Machine-learning estimates, not calculations

monoclinic HfO2, As–W defect pair (As(O)–W(Hf)); surrogate HSE06 hybrid DFT (remark: shallow levels aren't counted); transition level ε(+5/+3) measured from the VBM: 1.6 eV